Machine-learning estimates, not calculations

## sinoite (N2OSi2), lanthanum–lithium defect pair (La_Si–Li_Si)
estimated HSE06 results
association energy for p-type limit, E_F = E_v (positive if bound): 1.67 eV

## GaN, boron–tungsten defect pair (B_Ga–W_Ga)
ML-predicted HSE06 results
association energy for (B_Ga–W_Ga)^+3 formed from B_Ga^0 + W_Ga^+3 (positive if bound): 0.31 eV

## MgO (space group Fm-3m), Sn on Mg's site next to interstitial O
ML-estimated HSE06 results
association energy for E_F = E_v + E_g/2 (positive if bound): -0.16 eV

## HfO2 (space group Pca21), F on O's site next to interstitial Be
estimated HSE06 results
association energy for n-type limit, E_F = E_c (positive if bound): 1.01 eV